Ga9.36Bi2.64VO20 (I23) datasheet
ML-estimated maximum zone-centre phonon frequency (typ.): 907 cm-1

The ML-estimated maximum zone-centre phonon frequency of NdAgAs4O12 (P21/c) at room temperature is 984 cm⁻¹.

It is well established that the ML-estimated highest phonon frequency of NiSc4MgO8 is 690 cm⁻¹.

BaMo2O7 [P42/nmc], ML-estimated highest phonon frequency: 1149 cm⁻¹ (RT)